Machine-learning estimates for materials that may not exist (not first-principles results)

* Tb3SiBr3 (space group I4_132): ML-r²SCAN+rVV10 Drude plasma frequency 2.02 eV
* PdO2(100) slab (space group Cmce): ML-r²SCAN+rVV10 surface energy σ 0.88 J/m^2
* Ca3CdZnP2S2 (space group Cmmm), neutral S monovacancy, S-rich limit: ML-r²SCAN+rVV10 formation energy 5.20 eV
* Re(0001) on TiO2-ended SrTiO3(001) (cubic perovskite structure): ML-r²SCAN+rVV10 with HSE06 band edges Schottky barrier to the conduction band 0.29 eV
* ordered Mg0.6Zn0.4Se (space group I-4m2): ML-r²SCAN average LTC at room temperature excluding isotope scattering, from r2SCAN Boltzmann transport calculations 12.8 W/(m K)
* Al2MgS4 (space group R-3m), (10-14) surface: ML-r²SCAN+rVV10 E_vac − E_VBM 5.89 eV
* non-crystalline La0.54Si0.38Bi0.08O1.69: ML-r²SCAN (remark: a learned potential made the glass) low-frequency dielectric constant 16.9
* chalcopyrite-type BeSiP2: ML-r²SCAN compression modulus 100 GPa